These calculated values have been blurred a little, so none is exact.

In this work, the E_bind (neutral pair from neutral constituents, isolated defects minus complex) for a defect pair of substitutional C on the O site and substitutional Si on the Hf site in hafnia (Pca2_1) at the approximate hybrid DFT (HSE06) level is about 2.20 eV.
We report the approximate hybrid DFT (HSE06) E_bind (neutral pair from neutral constituents, isolated defects minus complex) for a defect pair of substitutional F on the O site and an O-site vacancy in hafnium orthosilicate (I4_1/amd) as 1.0 eV.
As for a defect pair of a substitutional Au dopant and a F interstitial in diamond cubic silicon (Fd-3m), the E_bind (neutral pair from neutral constituents, isolated defects minus complex) with approximate hybrid DFT (HSE06) comes out at about 0.98 eV.
Q: What is the approximate hybrid DFT (HSE06) E_bind (neutral pair from neutral constituents, isolated defects minus complex) for a defect pair of substitutional Al on the Ga site and substitutional Al on the Ga site in monoclinic gallium(III) oxide? A: -0.10 eV.
The approximate hybrid DFT (HSE06) E_bind (neutral pair from neutral constituents, isolated defects minus complex) for a defect pair of substitutional F on the O site and an O-site vacancy in wurtzite zinc(II) oxide is 0.37 eV.
Using approximate hybrid DFT (HSE06), we find that the E_bind (neutral pair from neutral constituents, isolated defects minus complex) for a defect pair of substitutional Al on the Y site and interstitial O in bixbyite yttria is about 0.38 eV.
For a defect pair of substitutional Be on the Si site and substitutional P on the Si site in 4H-silicon carbide, the E_bind (neutral pair from neutral constituents, isolated defects minus complex) at the approximate hybrid DFT (HSE06) level of theory is about 3.73 eV.
Approximate hybrid DFT (HSE06) E_bind (neutral pair from neutral constituents, isolated defects minus complex) for a defect pair of substitutional Al on the Ti site and substitutional Mg on the Ti site in rutile (titania) (remark: sensitive to the host's soft mode): about 1.03 eV.
Estimated E_bind (neutral pair from neutral constituents, isolated defects minus complex) for a defect pair of substitutional C on the Ga site and substitutional Mg on the Ga site in wurtzite gallium(III) nitride (approximate hybrid DFT (HSE06)): 3.88 eV.
Modelling N on P's site next to S on P's site in zinc-blende GaP (F-43m) with approximate hybrid DFT (HSE06), one finds that the E_bind (neutral pair from neutral constituents, isolated defects minus complex) is 0.6 eV.
The entry for Li on Mg's site next to Li on Mg's site in MgO (Fm-3m) records the approximate hybrid DFT (HSE06) E_bind (neutral pair from neutral constituents, isolated defects minus complex) as 0.57 eV.
Estimated E_bind (neutral pair from neutral constituents, isolated defects minus complex) for Mg on Hf's site next to interstitial H in HfO2 (Pca21) (remark: the host may rearrange around Mg_Hf(0)) (approximate hybrid DFT (HSE06)): 5.06 eV.
In this work, the E_bind (neutral pair from neutral constituents, isolated defects minus complex) for Al on Si's site next to C on Si's site in α-quartz SiO2 (P3221) at the approximate hybrid DFT (HSE06) level is about 0.80 eV.
The value we adopt for the approximate hybrid DFT (HSE06) E_bind (neutral pair from neutral constituents, isolated defects minus complex) of B on Ga's site next to interstitial Li in zinc-blende GaAs (F-43m) is -0.16 eV.
The approximate hybrid DFT (HSE06) data give the E_bind (neutral pair from neutral constituents, isolated defects minus complex) for Mg on Al's site next to Sr on La's site in rhombohedral LaAlO3 (R-3c) as about 0.52 eV.
Estimated E_bind (neutral pair from neutral constituents, isolated defects minus complex) for a defect pair of a P-on-In antisite and substitutional Zn on the In site in zincblende indium(III) phosphide (approximate hybrid DFT (HSE06)): 1.80 eV.
The approximate hybrid DFT (HSE06) number for the E_bind (neutral pair from neutral constituents, isolated defects minus complex) of Al on Si's site next to Sc on Si's site in 4H-SiC (P63mc) is 0.2 eV.
